This document contains no calculations or measurements, only machine-learned estimates of what each named method would give. Some random noise has been added.

For the complex formed when N at an interstitial site joins a single Sn3V defect in diamond-cubic Ge (Fd-3m), the interstitial trapping energy (energy before capture minus energy after, neutral charge states throughout) expected from ML-predicted DFT-HSE06 is 3.0 eV.
In ML-predicted DFT-HSE06, the association energy (> 0 is attractive) for neutral defects associated with substitutional hafnium next to interstitial chlorine in α-germanium is 1.3 eV.
For reference, the ML-predicted DFT-HSE06 sequential binding energy (energy with which the preformed neutral cluster holds one further neutral interstitial) for Si (elemental silicon) containing interstitial F attached to a complex of one vacancy and two Ge on adjoining lattice sites is 2.7 eV.
If ML-predicted DFT-HSE06 is used for P on Si's site next to interstitial Fe in diamond cubic Si (Fd-3m), the resulting binding energy of the complex (neutral defects, > 0 is attractive) is 0.8 eV.
ML-predicted DFT-HSE06 predicts the trapping energy (energy released when the neutral cluster binds one more neutral interstitial) for a single W interstitial attached to the Sb4V complex in diamond cubic Si (Fd-3m, #227) to be 1.0 eV.
We report the ML-predicted DFT-HSE06 pairing energy for neutral pair from neutral constituents (energy released on pairing) for substitutional La next to substitutional Hf (La_Ge–Hf_Ge) in α-germanium as 2.2 eV.
Based on ML-predicted DFT-HSE06, the pairing energy (neutral defects, positive = bound) for the Bi-Cl pair (Bi_Ge–Cl_i) in Ge is estimated at 0.4 eV.
We report the ML-predicted DFT-HSE06 binding energy of the complex (positive = bound) for neutral pair from neutral constituents for an Al interstitial complexed with a Li interstitial in zincblende SiGe (atomically ordered alloy) as 0.8 eV.
The ML-predicted DFT-HSE06 value of the pairing energy (neutral pair from neutral constituents, energy cost of separating the pair) for Ru on a lattice site paired with a Na interstitial in diamond-cubic germanium is about 1.4 eV.
